Approximate values from a learned model for known or invented materials (not calculations):

* Hf₂Zn₂In in Cmmm, (010) surface: ML-r2SCAN meta-GGA azimuthally averaged tensile surface stress 1.87 N/m
* CaFe(CO₃)₂ in P-1: ML-r2SCAN+U average elastic wave velocity v_m 3.72 km s⁻¹
* KTlMgSnO₄ in R3m, absolute temperature 300 K: ML-r2SCAN meta-GGA frequency at which the normalised accumulated lattice thermal conductivity reaches 90% 258 1/cm
* Y2AgAu4Mg3 in P-4m2: ML-r2SCAN meta-GGA visible transmittance T_vis at a film thickness of 10 nm 44.3 %
* Ba₄As₂O(001) (I4/mmm) grown on SiO₂(01-11) (P3₂21): ML-r2SCAN+rVV10 interface dipole -2.39 eV
* Sr3Au4V2 in C2/m: ML-r2SCAN meta-GGA perceptual lightness L* 76.3
* CaHfNi₁₀ in C2/m: ML-r2SCAN meta-GGA 400–700 nm absorption cross section per volume of a sphere in water in the small-particle limit 15.8 μm²/μm³
* Sr₂Cr₄CoGe₄O₁₇ in P-1: ML-r2SCAN+U phonon free energy at 100 K 71.9 meV per atom